Predictions of a model fitted to DFT (not calculations).

Compound & Symmetry & Method & Single-crystal elastic constant C13 [GPa] \\
\hline
AlGa2Sr8 & #12 & ML-r²SCAN & 10 \\